Approximate values: calculated results with some random noise added.

Density functional theory with approximate r2SCAN+rVV10 with HSE06 band edges puts the conduction offset (film less substrate) for Te(10$\bar{1}$0) covered by Cd$_2$GeAs$_4$(001) at about 0.1 eV.
In approximate HSE06 hybrid DFT, the binding energy (positive if they attract) (Sn_Hf(0) + Sn_Hf(+1) → Sn_Hf–Sn_Hf(+1)) associated with a pair made of a Sn-for-Hf substitution and a Sn-for-Hf substitution (Sn$_\text{Hf}$–Sn$_\text{Hf}$) in baddeleyite-type hafnium oxide is about 0.19 eV.
The approximate r2SCAN meta-GGA number for the free energy of segregation to grain boundaries of Cl dissolved in Au at 400 K is about -0.8 eV.
Method: approximate HSE06 hybrid DFT; property: migration barrier (in all three dimensions); structure: O-vacancy-assisted migration of O-site S in zircon-type hafnium silicate (neutral) (remark: At the highest saddle the closed shell isn't the lowest electronic state); value: about 3.95 eV.
[approximate r2SCAN (Ansatz, on VASP's structure, cells: 2)] The segregation energy from the bulk for As for Si in plane 5 (site 4, with 4 Si as neighbours) at a contact of amorphous Ti0.50Si0.50 on Si, sample 14 is -0.6 eV.
